Surrogate-model predictions

| Compound | Symmetry | Case | Method | Remark | Result |
|---|---|---|---|---|---|
| 4H-SiC | - | I–Sc defect pair (I(C)–Sc(Si)) | ML-estimated hybrid DFT (HSE06) | - | E_bind (positive = bound) for neutral pair from neutral constituents 3.4 eV |
| bixbyite In2O3 | - | vacancy–F defect pair (V(O)–F(i)) | ML-hybrid DFT (HSE06) | shallow levels aren't counted | double donor level (+2/+1) above E_v 0.15 eV |
| rutile TiO2 | P42/mnm | Fe on Ti's site next to Y on Ti's site | estimated hybrid DFT (HSE06) | - | E_bind (positive = bound) for Fe(Ti)• + Y(Ti)× -> (Fe(Ti)–Y(Ti))• 0.37 eV |
| GaN | - | As–Cu defect pair (As(N)–Cu(i)) | estimated hybrid DFT (HSE06) | - | E_bind (positive = bound) for As(N)× + Cu(i)′ -> (As(N)–Cu(i))′ 0.54 eV |
| alpha-quartz SiO2 | P3221 | Al on Si's site next to Ca on Si's site | ML-hybrid DFT (HSE06) | - | E_bind (positive = bound) for Al(Si)′ + Ca(Si)′′ -> (Al(Si)–Ca(Si))′′′ -1.99 eV |
| BeO | P63mc | Cl migration by the vacancy mechanism, wurtzite, on O's site, paired with a vacancy of O, charge +3 | surrogate hybrid DFT (HSE06) | - | migration barrier 3.57 eV |
| wurtzite ZnO | P63mc | Be on Zn's site next to S on O's site | ML-predicted hybrid DFT (HSE06) | shallow levels aren't counted | transition level (+4/+2) above E_v 0.16 eV |
| HfO2 | Pca2_1 | Al–N defect pair (Al(Hf)–N(i)) | estimated hybrid DFT (HSE06) | - | E_bind (positive = bound) for Fermi level at the host's own trapped hole's level 1.3 eV |
| wurtzite AlN | P63mc | As on N's site next to interstitial Al | surrogate hybrid DFT (HSE06) | shallow levels aren't counted | transition level (+1/−1) above E_v 5.12 eV |
| monoclinic ZrO2 | P2_1/c | Si–Mn defect pair (Si(Zr)–Mn(i)) | surrogate hybrid DFT (HSE06) | shallow levels aren't counted | double acceptor level (−1/−2) above E_v 4.96 eV |
| InP | - | vacancy-mediated I diffusion on the P sublattice, charge state +1 | surrogate DFT (r2SCAN) | - | migration barrier 2.41 eV |
| zircon (ZrSiO4) | - | Mn–Zr defect pair (Mn(Zr)–Zr(O)) | ML-estimated hybrid DFT (HSE06) | shallow levels aren't counted | transition level (+6/+5) above E_v 0.61 eV |
| GaAs | - | Re(i) diffusion, charge state +3 | estimated DFT (r2SCAN) | - | migration barrier 1.6 eV |
| GaSb | - | Zn–F defect pair (Zn(Ga)–F(i)) | surrogate hybrid DFT (HSE06) | - | E_bind (positive = bound) for Zn(Ga)′ + F(i)′ -> (Zn(Ga)–F(i))′′ -0.27 eV |
| h-BN | P6_3/mmc | Na–W defect pair (Na(B)–W(B)) | ML-estimated hybrid DFT (HSE06) | shallow levels aren't counted | double acceptor level (−1/−2) above E_v 5.2 eV |
| zinc-blende ZnS | F-43m | Br on S's site next to Ti on Zn's site | ML-hybrid DFT (HSE06) | - | E_bind (positive = bound) for Br(S)′ + Ti(Zn)× -> (Br(S)–Ti(Zn))′ 0.56 eV |
| rutile GeO2 | - | Si–W defect pair (Si(O)–W(Ge)) | ML-predicted hybrid DFT (HSE06) | shallow levels aren't counted | transition level (+4/+2) above E_v 1.16 eV |
| 2H-MoS2 | P6_3/mmc | Cl–F defect pair (Cl(S)–F(S)) | surrogate hybrid DFT (HSE06) | - | E_bind (positive = bound) for Cl(S)× + F(S)× -> (Cl(S)–F(S))× 0.49 eV |
| rhombohedral LaAlO3 | - | Be–Sc defect pair (Be(La)–Sc(La)) | estimated hybrid DFT (HSE06) | shallow levels aren't counted | double donor level (+2/+1) below E_c 4.99 eV |
| tetragonal SrTiO3 | I4/mcm | Zn on Sr's site next to interstitial H | estimated hybrid DFT (HSE06) | - | E_bind (positive = bound) for Fermi energy at the conduction band edge 0.57 eV |
| hexagonal La2O3 | - | Re(i) diffusion, charge state 0 | surrogate hybrid DFT (HSE06) | - | migration barrier 1.29 eV |
| Si | - | Al–Mn defect pair (Al(Si)–Mn(i)) | ML-predicted hybrid DFT (HSE06) | - | E_bind (positive = bound) for Al(Si)′ + Mn(i)•• -> (Al(Si)–Mn(i))• 1.2 eV |
| tetragonal rutile SnO2 | - | C–Co defect pair (C(O)–Co(i)) | ML-hybrid DFT (HSE06) | - | E_bind (positive = bound) for Fermi energy at the valence band edge -3.63 eV |
| 2H-WSe2 | - | F–S defect pair (F(Se)–S(Se)) | ML-estimated hybrid DFT (HSE06) | - | E_bind (positive = bound) for Fermi energy at mid-gap 0.13 eV |
| zinc-blende SiGe | - | Mg–O defect pair (Mg(Ge)–O(Si)), an ordered alloy | ML-predicted hybrid DFT (HSE06) | shallow levels aren't counted | double acceptor level (−1/−2) above E_v 0.92 eV |
| beta-Ga2O3 | C2/m | Sc–vacancy defect pair (Sc(Ga)–V(Ga)) | ML-predicted hybrid DFT (HSE06) | - | E_bind (positive = bound) for Fermi level at the host's own trapped hole's level -0.61 eV |
| α-Al2O3 | - | Lu–F defect pair (Lu(Al)–F(i)) | ML-hybrid DFT (HSE06) | - | E_bind (positive = bound) for Fermi energy at mid-gap 0.68 eV |
| zinc-blende GaP | F-43m | B on Ga's site next to Zn on Ga's site | ML-estimated hybrid DFT (HSE06) | - | E_bind (positive = bound) for Fermi energy at mid-gap 0.03 eV |
| HfZrO4 | Pc | Al on Zr's site next to Na on Zr's site, an ordered alloy | ML-estimated hybrid DFT (HSE06) | - | E_bind (positive = bound) for Al(Zr)′ + Na(Zr)′ -> (Al(Zr)–Na(Zr))′′ 0.92 eV |
| diamond (C) | - | Ga–Si defect pair (Ga(C)–Si(C)) | estimated hybrid DFT (HSE06) | shallow levels aren't counted | acceptor level (0/−1) above E_v 2.72 eV |
| tungstenite (WS2) | P6_3/mmc | Al–Se defect pair (Al(W)–Se(S)) | ML-predicted hybrid DFT (HSE06) | - | E_bind (positive = bound) for Al(W)′ + Se(S)× -> (Al(W)–Se(S))′ 0.02 eV |
| cubic Sc2O3 | Ia-3 | Br–Zr defect pair (Br(O)–Zr(Sc)) | ML-estimated hybrid DFT (HSE06) | - | E_bind (positive = bound) for Br(O)••• + Zr(Sc)• -> (Br(O)–Zr(Sc))•••• -0.76 eV |